# Surrogate-model predictions for real and hypothetical materials (not first-principles results)

At the ML-r2SCAN with HSE06 band edges level, an interstitial H atom in Na3Sn2ClF6 (R-3c) (under the most favorable growth conditions for the defect) (remark: further charges may be stable) shows a formation energy with Fermi level in mid gap of 1.61 eV.
At the ML-r2SCAN+rVV10 level, amorphous phosphorus pentoxide (remark: a learned potential made the glass) shows a density of 2.58 g/cm³.